Estimates, from a fitted model

For each compound: ML-estimated lattice parameter a [Å]; ML-estimated modulus of rigidity [GPa]; ML-estimated Debye temperature [K]; ML-estimated bulk modulus K [GPa]; ML-estimated volume per atom [Å³ per atom]
Ce4Sb2Sn (No. 220), 9.34 29.0 190 59 31.1
BaNdPO (P4/nmm), 4.503 33.6 270 65 24.4
La3CoAlO7 (No. 173), 8.52 54 410 127 13.94
Cu0.1Zr0.5Hf0.5Se2 (P-3m1), 4.028 23.6 200 40.7 24.3
Ca2Ge2Pb (No. 127), 7.18 23.6 220 45.9 25.1
GdRh2P2 (No. 139), 3.992 77 340 154 15.72
Ca7Sn13Rh4 (No. 83), 10.30 31.4 240 63 24.1
Yb4As6Ru7 (No. 229), 7.92 67 280 142 16.51
SrMn3SnO9 (No. 188), 6.79 46.3 410 99 12.67
Nd26In9Rh8 (No. 127), 10.49 22.3 180 53 27.8
DyAlSb (P63/mmc), 4.456 37.5 260 68 24.2
Sr4SiAs4 (No. 218), 10.58 25.5 260 44.5 28.9
SnSrF6 (P42/mmc), 8.05 18.3 260 32.1 18.06
TaCu2 (No. 227), 5.811 81 330 186 13.56
Ca7Al2In6O19 (No. 194), 4.719 53 440 133 13.47
Ba4C2O4F5 (P-421c), 5.945 22.5 270 49.0 16.35
DyCr4Sn8 (I4/mmm), 7.09 42.8 280 77 20.5
Ca5Er8Mn4O21 (No. 87), 8.99 69 420 139 13.00
V2MgC (No. 194), 2.922 88 590 145 12.77
La0.22Eu0.78FeSi (P4/nmm), 4.258 40.2 280 55 20.0
GeAsSe3 (No. 162), 6.67 14.3 190 27.1 25.5
SiPrPt2 (No. 180), 5.182 44.7 240 144 18.84
YInIr2 (No. 225), 6.61 55 250 166 18.26
HfCrSi (No. 129), 4.244 97 410 152 15.40
PrNi2Cu9 (No. 194), 5.798 46.0 310 125 13.30
CsYF4 (No. 225), 7.21 19.3 260 41.8 18.84
Nd2Ge2Zn (No. 127), 6.94 50 310 79 22.8
Cs2Pd(ClBr2)2 (No. 139), 9.07 6.2 120 12.3 32.4
BaK(ReO4)3 (No. 176), 7.76 14.4 210 27.2 16.66
Li2CaO2F (No. 225), 3.927 51 600 77 10.52
DyBIr3 (No. 221), 4.178 101 290 232 14.59
Os0.82Ir0.18 (P63/mmc), 2.901 262 460 392 13.96